Surrogate-model predictions

- α-quartz SiO₂ (space group P3₂21), (I_{O}–Y_{Si}) defect complex: ML-hybrid DFT (HSE06) (remark: shallow levels aren't counted) transition level ε(2+/3+) measured from the VBM 0.58 eV
- AlN, (Mg_{Al}–Mo_{Al}) defect complex: ML-estimated hybrid DFT (HSE06) (remark: shallow levels aren't counted) transition level ε(−/0) measured from the VBM 3.87 eV
- cubic Sc₂O₃, (Ba_{Sc}–Be_{Sc}) defect complex: surrogate hybrid DFT (HSE06) (remark: shallow levels aren't counted) transition level ε(0/+) measured from the VBM 0.9 eV
- α-Al₂O₃ (space group R3̄c), (Na_{Al}–Liᵢ) defect complex: surrogate hybrid DFT (HSE06) (remark: shallow levels aren't counted) transition level ε(0/+) measured from the VBM 0.9 eV
- monoclinic ZrO₂, (Ag_{Zr}–V_{O}) defect complex: surrogate hybrid DFT (HSE06) (remark: shallow levels aren't counted) transition level ε(−/0) measured from the VBM 1.54 eV
- rhombohedral LaAlO₃ (space group R3̄c), (Nb_{Al}–Ti_{Al}) defect complex: estimated hybrid DFT (HSE06) (remark: shallow levels aren't counted) transition level ε(2+/3+) measured from the VBM 3.62 eV
- rutile SnO2 (space group P42/mnm), Si on Sn's site next to a vacancy of Sn: estimated hybrid DFT (HSE06) (remark: shallow levels aren't counted) transition level ε(3−/−) measured from the VBM 2.3 eV
- zinc-blende InP (space group F-43m), Cl on P's site next to Sb on In's site: estimated hybrid DFT (HSE06) (remark: shallow levels aren't counted) transition level ε(+/2+) measured from the VBM 0.87 eV
- zinc-blende SiGe (space group F-43m), Mg on Ge's site next to interstitial F, an ordered alloy: estimated hybrid DFT (HSE06) (remark: shallow levels aren't counted) transition level ε(−/+) measured from the VBM 0.26 eV
- 2H-WS₂, (Be_{W}–Ti_{W}) defect complex: estimated hybrid DFT (HSE06) (remark: shallow levels aren't counted) transition level ε(3−/2−) measured from the VBM 1.33 eV
- ordered Hf₀.₅Zr₀.₅O₂ (space group Pc), (Zn_{Hf}–Zrᵢ) defect complex, ordered alloy structure: surrogate hybrid DFT (HSE06) (remark: shallow levels aren't counted) transition level ε(2+/3+) measured from the VBM 0.26 eV
- molybdenite (MoS₂) (space group P6₃/mmc), (Be_{Mo}–Mnᵢ) defect complex: ML-predicted hybrid DFT (HSE06) (remark: shallow levels aren't counted) transition level ε(0/+) measured from the VBM 0.09 eV
- 3C-SiC, (Be_{Si}–Ca_{Si}) defect complex: ML-hybrid DFT (HSE06) (remark: shallow levels aren't counted) transition level ε(2−/−) measured from the VBM 1.28 eV
- m-HfO₂, (Fe_{Hf}–Coᵢ) defect complex: ML-estimated hybrid DFT (HSE06) (remark: shallow levels aren't counted) transition level ε(0/+) measured from the VBM 2.68 eV
- AlAs, Ge-for-Al substitution complexed with a vanadium interstitial defect: ML-hybrid DFT (HSE06) (remark: shallow levels aren't counted) transition level ε(2+/3+) measured from the VBM 0.26 eV
- InGaZnO4 (space group P2/m), Ag on Ga's site next to B on Ga's site, an ordered alloy: surrogate hybrid DFT (HSE06) (remark: shallow levels aren't counted) transition level ε(+/2+) measured from the VBM 0.02 eV
- zinc blende BAs, (F_{As}–Mnᵢ) defect complex: surrogate hybrid DFT (HSE06) (remark: shallow levels aren't counted) transition level ε(0/+) measured from the VBM 0.7 eV
- anatase TiO2 (space group I41/amd), Li on Ti's site next to Sn on Ti's site: surrogate hybrid DFT (HSE06) (remark: shallow levels aren't counted) transition level ε(0/+) measured from the VBM 1.04 eV
- beta-Si₃N₄ (space group P6₃/m), (Ga_{Si}–Mg_{Si}) defect complex: ML-predicted hybrid DFT (HSE06) (remark: shallow levels aren't counted) transition level ε(0/+) measured from the VBM 0 eV
- fluorite CeO₂, (Sr_{Ce}–Niᵢ) defect complex: ML-predicted hybrid DFT (HSE06) (remark: shallow levels aren't counted) transition level ε(+/2+) measured from the VBM 0.99 eV
- β-Ga₂O₃, (Cl_{O}–Cᵢ) defect complex: ML-predicted hybrid DFT (HSE06) (remark: shallow levels aren't counted) transition level ε(+/2+) measured from the VBM 2.71 eV
- ZnO, (Beᵢ–Feᵢ) defect complex: ML-predicted hybrid DFT (HSE06) (remark: shallow levels aren't counted) transition level ε(2+/3+) measured from the VBM 1.43 eV
- cubic Y₂O₃, (C_{O}–Se_{O}) defect complex: ML-predicted hybrid DFT (HSE06) (remark: shallow levels aren't counted) transition level ε(0/+) measured from the VBM 3.19 eV
- A-type La₂O₃, (Zr_{La}–Crᵢ) defect complex: ML-estimated hybrid DFT (HSE06) (remark: shallow levels aren't counted) transition level ε(−/0) measured from the VBM 4.63 eV
- GaP, (Fe_{Ga}–Beᵢ) defect complex: ML-estimated hybrid DFT (HSE06) (remark: shallow levels aren't counted) transition level ε(−/+) measured from the VBM 1.75 eV
- GaAs, (Sr_{Ga}–Zn_{Ga}) defect complex: estimated hybrid DFT (HSE06) (remark: shallow levels aren't counted) transition level ε(0/+) measured from the VBM 0.01 eV
- GaN, (Mn_{Ga}–Cᵢ) defect complex: ML-estimated hybrid DFT (HSE06) (remark: shallow levels aren't counted) transition level ε(+/2+) measured from the VBM 0.64 eV
- cuprite (Cu₂O), (Ca_{Cu}–Feᵢ) defect complex: ML-hybrid DFT (HSE06) (remark: shallow levels aren't counted) transition level ε(0/+) measured from the VBM 1.65 eV
- alpha-quartz GeO₂ (space group P3₁21), (Ag_{Ge}–Liᵢ) defect complex: ML-estimated hybrid DFT (HSE06) (remark: shallow levels aren't counted) transition level ε(+/2+) measured from the VBM 0.18 eV
- bixbyite In2O3 (space group Ia-3), Cu on In's site next to La on In's site: surrogate hybrid DFT (HSE06) (remark: shallow levels aren't counted) transition level ε(2−/−) measured from the VBM 1.9 eV
- MgO, (V_{Mg}–Crᵢ) defect complex: ML-estimated hybrid DFT (HSE06) (remark: shallow levels aren't counted) transition level ε(2−/−) measured from the VBM 6.26 eV
- fluorite CaF₂, (C_{Ca}–V_{F}) defect complex: ML-hybrid DFT (HSE06) (remark: shallow levels aren't counted) transition level ε(3+/4+) measured from the VBM 0.35 eV